## BiLiPtS3 (P212121), (001) surface, from the bulk band edges
ML-r2SCAN results
ionization potential: 5.25 eV